Properties predicted by machine learning for real and hypothetical materials (not first-principles results):

1. La3RuBi in P6_3/mmc, no. 194: ML-r²SCAN+rVV10 shear modulus G 21.0 GPa
2. crystalline Zr3TiN4 electrode on a-HfO2: ML-r2SCAN (remark: a learned potential made the glass) W_sep (unrelaxed) 2.15 J/m^2
3. Co on top of SiGe(110): ML-r2SCAN interfacial energy γ 1.12 J/m^2
4. (10-2) Bi3SbTe3 surface in P2_1/m, no. 11: ML-r²SCAN+rVV10 VBM depth below vacuum 4.83 eV